Rough figures, taken from calculations and perturbed at random

- monoclinic HfO2, Mg_Hf-Li_i pair: approximate HSE06 (remark: the host may rearrange around Mg_Hf–Li_i(+1)) thermodynamic charge transition level (+1/-1) from the valence band 0.94 eV
- 4H-SiC [P63mc], O interstitial and P at a site normally held by C on neighbouring sites: approximate HSE06 (remark: P_C–O_i(+1) is lower with its parts further apart) energy of the +1/-1 transition above the valence band top 1.85 eV
- diamond cubic Si [Fd-3m], sodium atom at an interstitial site beside germanium on the silicon site: approximate HSE06 reaction energy gain for Ge_Si(0) + Na_i(+1) → Ge_Si–Na_i(+1) 0.53 eV
- wurtzite GaN, nearest-neighbour pair of Ca at a site normally held by Ga and the Ga vacancy: approximate HSE06 (remark: the host may rearrange around Ca_Ga–v_Ga(0); Ca_Ga–v_Ga can rearrange into a lower defect) defect-pair binding energy for Ca_Ga(-1) + v_Ga(+1) → Ca_Ga–v_Ga(0) 1.7 eV
- wurtzite AlN [P63mc], nearest-neighbor pair of hafnium in place of one aluminum atom and substitutional boron on the aluminum sublattice: approximate HSE06 complex binding energy for total charge 0 0.41 eV
- Hf0.5Zr0.5O2 in hafnia's polar orthorhombic form, with Hf and Zr in alternate (001) planes, first-neighbour pair formed by a single N atom replacing O and one Ti atom in place of a host Hf atom: approximate HSE06 binding energy at E_F = the conduction band's bottom -0.58 eV
- monoclinic ZrO2, N on O's site next to Ti on Zr's site: approximate HSE06 transition level above valence band (-1/-2) 3.98 eV
- hafnon, HfSiO4, interstitially diffusing Pd [+2]: approximate r2SCAN migration enthalpy (along [0 0 1]) 1.15 eV
- beta-Ga2O3 [C2/m], Cl on O's site next to Ge on Ga's site: approximate HSE06 transition level below conduction band (+2/0) -0.02 eV
- TiSi2 [Fddd], W(Ti) diffusing via V(Ti), C54: approximate r2SCAN (remark: In r2SCAN the search met a form with two or more host atoms on other elements' sites, 1.3 eV under the path's top) diffusion barrier (in all three dimensions) 5.15 eV
- orthorhombic Si2N2O, missing Si atom beside a F_O substitution: approximate HSE06 (remark: the host may rearrange around F_O–v_Si(+1); the host may rearrange around F_O–v_Si(0)) +1/0 thermodynamic level (from VBM) 2.56 eV
- 2H-MoS2, Ta on Mo's site next to interstitial H: approximate HSE06 defect-pair binding energy for Ta_Mo(-1) + H_i(+1) → Ta_Mo–H_i(0) 0.93 eV